{"compound": "La2ScN3", "space_group": "C2/c", "system": "N on Sc's site", "method": "ML-DFT-HSE06", "remark": "further charges may be stable", "(-/0) defect level below the bottom of the conduction band [eV]": 0.74}
{"compound": "W2Se3O", "space_group": "P-6m2", "system": "O vacancy", "method": "ML-r2SCAN+rVV10 with HSE06 band edges", "remark": "further charges may be stable", "(-/0) defect level below the bottom of the conduction band [eV]": 0.16}
{"compound": "SnS2", "space_group": "I-42d", "system": "S vacancy", "method": "ML-DFT-HSE06", "remark": "further charges may be stable", "(-/0) defect level below the bottom of the conduction band [eV]": 0.60}
{"compound": "AlCuSeS", "space_group": "Cc", "system": "Cu vacancy", "method": "ML-DD-RSH-CAM", "remark": "further charges may be stable", "(-/0) defect level below the bottom of the conduction band [eV]": 2.70}
{"compound": "strontium zinc oxide (Sr2ZnO3)", "space_group": "Cmc21", "system": "interstitial O", "method": "ML-r2SCAN with HSE06 band edges", "remark": "further charges may be stable", "(-/0) defect level below the bottom of the conduction band [eV]": 1.79}
{"compound": "copper gallium tin selenide (CuGaSnSe4)", "space_group": "I-4", "system": "antisite Ga on the Sn sublattice", "method": "ML-DFT-HSE06", "remark": "further charges may be stable", "(-/0) defect level below the bottom of the conduction band [eV]": 1.41}
{"compound": "CaSiP2", "space_group": "I-42d", "system": "C on the P site", "method": "ML-DD-RSH-CAM", "remark": "further charges may be stable", "(-/0) defect level below the bottom of the conduction band [eV]": 1.73}
{"compound": "barium metaphosphate (BaP2O6)", "space_group": "P-31m", "system": "O vacancy", "method": "ML-DD-RSH-CAM", "remark": "further charges may be stable", "(-/0) defect level below the bottom of the conduction band [eV]": 1.86}
{"compound": "magnesium tin fluoride (MgSn2F9)", "space_group": "P-1", "system": "Sn vacancy", "method": "ML-DD-RSH-CAM", "remark": "further charges may be stable", "(-/0) defect level below the bottom of the conduction band [eV]": 3.86}
{"compound": "ordered CdSe0.5Te0.5", "space_group": "P-4m2", "system": "antisite Te on the Cd sublattice", "method": "ML-DFT-HSE06", "remark": "further charges may be stable", "(-/0) defect level below the bottom of the conduction band [eV]": 0.05}
{"compound": "MgAg2GeS4", "space_group": "I-4", "system": "Sb on the Ge site", "method": "ML-r2SCAN with HSE06 band edges", "remark": "further charges may be stable", "(-/0) defect level below the bottom of the conduction band [eV]": 0.59}
{"compound": "La-Au-Bi compound La3Au3Bi4", "space_group": "I-43d", "system": "Mg on the La site", "method": "ML-r2SCAN+rVV10 with HSE06 band edges", "remark": "further charges may be stable", "(-/0) defect level below the bottom of the conduction band [eV]": 0.75}